Estimated by a model fitted to DFT

When an yttrium atom occupying a gallium lattice site neighboring a gallium vacancy defect in hexagonal gallium nitride is calculated with ML-estimated HSE06, the E_bind (positive if bound) for Y_Ga⁰ + Vac_Ga¹⁻ -> (Y_Ga–Vac_Ga)¹⁻ is 0.53 eV.

When Mg on Al's site next to Mg on Al's site in θ-Al2O3 (space group C2/m) is calculated with surrogate HSE06, the E_bind (positive if bound) for Mg_Al¹⁻ + Mg_Al⁰ -> (Mg_Al–Mg_Al)¹⁻ is 0.25 eV.